{"compound": "Be₄O₅Zn", "space_group": "#4", "system": "300 K", "method": "ML-r²SCAN", "phonon thermal conductivity of the isotopically pure crystal [W/m-K]": 37}
{"compound": "As₃Ga₄P", "space_group": "#215", "method": "ML-r2SCAN+rVV10", "directionally averaged lattice thermal conductivity κl at 300 K for a monoisotopic composition (Peierls–Boltzmann equation, r2SCAN) [W/m-K]": 41}
{"compound": "Cs2Na4Pd3C6", "space_group": "P31m", "method": "ML-r²SCAN", "directionally averaged lattice thermal conductivity κl at 300 K for a monoisotopic composition (Peierls–Boltzmann equation, r2SCAN) [W/m-K]": 3.4}
{"compound": "HfK₂SeTe₂", "space_group": "#12", "system": "300 K", "method": "ML-r²SCAN", "phonon thermal conductivity of the isotopically pure crystal [W/m-K]": 0.94}
{"compound": "Dy6WO12", "space_group": "R-3", "system": "temperature: 300", "method": "ML-r²SCAN", "directionally averaged lattice thermal conductivity κl at 300 K for a monoisotopic composition (Peierls–Boltzmann equation, r2SCAN) [W/m-K]": 4.3}
{"compound": "Bi₂Co₂ScTa", "space_group": "#122", "system": "300 K", "method": "ML-r2SCAN+rVV10", "phonon thermal conductivity of the isotopically pure crystal [W/m-K]": 12.0}
{"compound": "double perovskite MgMoO₆Sr₂", "space_group": "#14", "system": "300 K", "method": "ML-r²SCAN", "phonon thermal conductivity of the isotopically pure crystal [W/m-K]": 2.78}
{"compound": "Cl₂HgO₂Pb₂", "space_group": "#12", "system": "300 K", "method": "ML-r²SCAN", "phonon thermal conductivity of the isotopically pure crystal [W/m-K]": 1.28}
{"compound": "O₈Sn₃Sr₂", "space_group": "#12", "method": "ML-r²SCAN", "directionally averaged lattice thermal conductivity κl at 300 K for a monoisotopic composition (Peierls–Boltzmann equation, r2SCAN) [W/m-K]": 9.2}
{"compound": "ThCuO3", "space_group": "P-1", "system": "at 300 K", "method": "ML-r²SCAN", "phonon thermal conductivity of the isotopically pure crystal [W/m-K]": 5.3}
{"compound": "Ra4SrF10", "space_group": "Pc", "system": "at 300 K", "method": "ML-r²SCAN", "phonon thermal conductivity of the isotopically pure crystal [W/m-K]": 1.83}
{"compound": "LiO₄W", "space_group": "#60", "system": "300 K", "method": "ML-r2SCAN+U", "phonon thermal conductivity of the isotopically pure crystal [W/m-K]": 2.35}